Output of a DFT surrogate for materials that may not exist (not calculations):

Calculations on the Ti-In-Cu-Rh compound Ti6In6Cu3Rh in #14 with ML-r2SCAN meta-GGA yield a mean linear CTE at 300 K of 12.3 ×10⁻⁶ K⁻¹.

With ML-r²SCAN, quasi-harmonic to first order, we obtain for molybdenum chromium aluminum silicide (MoCrAl3Si) in #5 a direction-averaged linear expansion coefficient α_L(300 K) computed with the r2SCAN functional of 10.5 ×10⁻⁶ K⁻¹.

Calculations on Cd5O8 in P-3m1 with ML-r²SCAN, quasi-harmonic to first order yield a direction-averaged linear expansion coefficient α_L(300 K) computed with the r2SCAN functional of 11.9 ×10⁻⁶ K⁻¹.

With ML-r²SCAN+rVV10, quasi-harmonic to first order, we obtain for WMo2N in Cmcm a direction-averaged linear expansion coefficient α_L(300 K) computed with the r2SCAN functional of 5.3 ×10⁻⁶ K⁻¹.

Calculations on Na4CrCdSiO8 in #2 with ML-r²SCAN, quasi-harmonic to first order yield a direction-averaged linear expansion coefficient α_L(300 K) computed with the r2SCAN functional of 19.8 ×10⁻⁶ K⁻¹.

With ML-r²SCAN, quasi-harmonic to first order, we obtain for Co4Ni12IrW4O3 in #10 a direction-averaged linear expansion coefficient α_L(300 K) computed with the r2SCAN functional of 9.1 ×10⁻⁶ K⁻¹.

Calculations on cesium silver iron fluoride (Cs2AgFeF6) in #225 with ML-r²SCAN, quasi-harmonic to first order yield a direction-averaged linear expansion coefficient α_L(300 K) computed with the r2SCAN functional of 22.9 ×10⁻⁶ K⁻¹.

Calculations on BaSrTaInO6 in #1 with ML-r2SCAN meta-GGA yield a mean linear CTE at 300 K of 8.1 ×10⁻⁶ K⁻¹.